formula	symmetry	method	remark	pressure coefficient of the band gap dE_g/dP [meV/GPa]
Zn3Al2S6	No. 146	ML-r2SCAN+rVV10	-	89
Ag2CdGeS4	No. 121	ML-DFT (r2SCAN)	-	35
CaY2Te4	No. 63	ML-DFT (r2SCAN)	-	-81
Ba2Cu2GaF12	P-1	ML-DFT (r2SCAN)	-	-8
PbCdZnF6	No. 163	ML-DFT (r2SCAN)	-	-44
Y2MnFeO6	No. 1	ML-r2SCAN+U	-	-16
Ge12H8Cl2FeO4S8	No. 2	ML-r2SCAN+rVV10	-	-28
Sr2SiTe2S2	No. 11	ML-r2SCAN+rVV10	-	-104
KMnP	No. 129	ML-r2SCAN+rVV10	-	-43
Al2Ge2O7	No. 1	ML-r2SCAN+U	-	42
RbCu2Cl3	Cmcm	ML-r2SCAN+rVV10	-	41
Li2BiInS4	No. 13	ML-DFT (r2SCAN)	-	-33
Ba5Gd8Mn4O21	No. 87	ML-r2SCAN+U	-	-31
Tb4Ga2Te9	No. 14	ML-DFT (r2SCAN)	4f levels left out	-47
C13H9CoNO5	No. 15	ML-r2SCAN+rVV10	-	-33
CsZnAsS3	No. 1	ML-r2SCAN+rVV10	-	-70
Al4FeWO9	No. 194	ML-r2SCAN+U	-	-2
C10H6Na2N10O6	C2/c	ML-r2SCAN+rVV10	-	-41
Ba2CaGe2O7	P-421m	ML-DFT (r2SCAN)	-	49
SrNaScSe3	P21/m	ML-DFT (r2SCAN)	-	-33
Na2CO3	No. 193	ML-DFT (r2SCAN)	-	73
HfSnSe3	No. 62	ML-r2SCAN+rVV10	-	-87
Ag6Mg3As4S12	No. 62	ML-DFT (r2SCAN)	-	-36
TlNbO4	Cmmm	ML-DFT (r2SCAN)	-	26
Rb2GaH6	No. 225	ML-DFT (r2SCAN)	-	-56
BiAlRh2O6	No. 11	ML-DFT (r2SCAN)	-	10
SrCaZnF6	No. 163	ML-DFT (r2SCAN)	-	31
Ba3Cu2Fe2O5S2	Pm	ML-DFT (r2SCAN)	-	20
Hf4Nb6Pb5O30	No. 12	ML-DFT (r2SCAN)	-	-8
MnHfO4	No. 65	ML-r2SCAN+U	-	24
Pb2ThS6	No. 137	ML-r2SCAN+rVV10	-	-16
Sr2Nb6O15(TeO3)2	No. 12	ML-DFT (r2SCAN)	-	23